Approximate values from a learned model for possibly hypothetical materials (not simulated directly):

Task: estimate the ML model of the study of adsorption in HSE06 (starting from r²SCAN's structures) result for a (111)-oriented TaVMn2C4 surface (space group Pmm2, orthorhombic).
Answer: HSE06 adsorption energy of H -0.7 eV

Q: What does ML-r2SCAN give for iodine in aluminum at 650 K?
A: The ΔG_seg (bulk → GB) is -1.8 eV.

Q: What does ML-HSE06 give for a (10-1)-oriented ZrSiO4 surface (space group P2/c, monoclinic) (from the bulk band edges)?
A: The IP is 8.4 eV.

Q: What does ML-r²SCAN+rVV10 with HSE06 band edges give for ML HfSe2 contacted by TiN(100) (remark: this method failed a lab check)?
A: The Schottky barrier to the conduction band is 0.1 eV.